- Ta<sub>2</sub>Se/1L-BiOBr junction: ML-r2SCAN+rVV10 unrelaxed work of separation 0.27 J/m²
- amorphous Ta<sub>0.9</sub>Dy<sub>0.1</sub>O<sub>1.75</sub>N<sub>0.44</sub>–1L-MoSe<sub>2</sub> interface: ML-r2SCAN with hybrid band edges (remark: a learned potential made the glass; this method failed a lab check; 4f levels left out) electron barrier 0.58 eV